Predictions of a model fitted to DFT for possibly hypothetical materials (not first-principles results):

Q: What does ML-r2SCAN on a learned potential's paths give for O vacancy hopping in Zr$_{2}$O$_{2}$N (P$\bar{3}$m1) (path: the easiest)?
A: The migration energy ΔE$_{m}$ is 1.24 eV.

Task: estimate the ML-r2SCAN+rVV10 result for a two-layer CdCl$_{2}$ slab (remark: this method failed a lab check).
Answer: W$_{sep}$ 0.181 J m⁻²

Q: What does ML-r2SCAN+rVV10 with HSE06 band edges give for cubic Mg$_{2}$Si(110) on a cubic Ge(100) substrate, lattice match 2?
A: The valence band offset E$_{v}$(film) − E$_{v}$(substrate) is -0.34 eV.

Task: estimate the ML-DFT-r2SCAN result for Li$_{2}$HgPoSe$_{4}$ (I$\bar{4}$2m).
Answer: average linear thermal expansion coefficient at 300 K 13.3 ppm/K